{"formula": "amorphous SiO2-Al2O3-ZrO2 (molar ratio 56.5:17.6:25.9)", "xc": "ML-r²SCAN", "remark": "a learned potential made the glass", "static k value": 7.6}
{"formula": "HfSTeV3", "sg": "P4mm", "xc": "ML-r²SCAN", "G-modulus [GPa]": 39.8}
{"formula": "InxGa1−xAs (x = 0.1875)/HgxMg1−xSe (x = 0.1875), coherently strained to (001)-oriented InP", "xc": "ML-HSE06 + spin-orbit coupling", "remark": "this method failed a lab check", "VBM of In0.1875Ga0.8125As relative to Hg0.1875Mg0.8125Se [eV]": 1.35}
{"formula": "As3Mg2Sr2", "sg": "C2/m", "case": "at 300 kelvin", "xc": "ML-r²SCAN", "isotopically pure lattice thermal conductivity [W/m-K]": 2.79}
{"formula": "1L MoSe2 on a Pd(111) electrode", "xc": "ML-r²SCAN+rVV10 with HSE06 band edges", "remark": "this method failed a lab check", "Schottky barrier to the conduction band [eV]": 1.01}
{"formula": "Ge/ZnxMg1−xS (x = 0.4375), coherently strained to (001)-oriented GaAs", "xc": "ML-HSE06 + spin-orbit coupling", "remark": "this method failed a lab check", "CBM of Zn0.4375Mg0.5625S relative to Ge [eV]": 0.29}
{"formula": "TlV3CuPbO11", "sg": "P1", "case": "(201) surface", "xc": "ML-r²SCAN+U", "E_surf [J/m2]": 0.39}
{"formula": "amorphous SiO2/HfO2 with a mixed-oxide dipole layer (75% Ta, 25% B)", "xc": "ML-r²SCAN", "remark": "a learned potential made the glass; this method failed a lab check; the HfO2 is largely crystalline", "threshold voltage shift ΔVth [V]": -0.211}
{"formula": "BaO7Si2Zn2", "sg": "Cmcm", "xc": "ML-r²SCAN", "mean κ_lat at room temperature with no phonon–isotope scattering (r2SCAN phonon BTE) [W/m-K]": 2.81}
{"formula": "Nb3V2N5", "sg": "P63/mmc", "case": "(10-12) surface", "xc": "ML-r²SCAN", "electron work function [eV]": 3.95}
{"formula": "Ba9Nb2O20Sn3", "sg": "C2/m", "xc": "ML-r²SCAN", "E_f [eV/atom]": -2.86}
{"formula": "In0.5Al0.25Ga0.25As/In0.3125Al0.6875As0.75P0.25, coherently strained to (001)-oriented InP", "xc": "ML-HSE06 + spin-orbit coupling", "remark": "this method failed a lab check", "CBM of In0.3125Al0.6875As0.75P0.25 relative to In0.5Al0.25Ga0.25As [eV]": 0.52}